# Learned estimates of DFT results for materials that may not exist (not calculations)

With ML-r²SCAN+rVV10, we obtain for triclinic C15H11RuO [P-1, no. 2] a formation energy of 0.00 eV/atom.
With ML-r²SCAN+rVV10 with HSE06 band edges, we obtain for the HfSe2(0001) [P-3m1]/InTaO4(010) [P2/c] heterojunction a VBO (HfSe2 relative to InTaO4) of 1.72 eV.
With ML-r²SCAN+rVV10, we obtain for monolayer PtS2 on Os(0001) an unrelaxed work of separation W_sep of 1.91 J m⁻².
With ML-HSE06, we obtain for the (101) surface of SrCl2 [P42/mnm] (from the bulk band edges) an ionisation energy of 8.19 eV.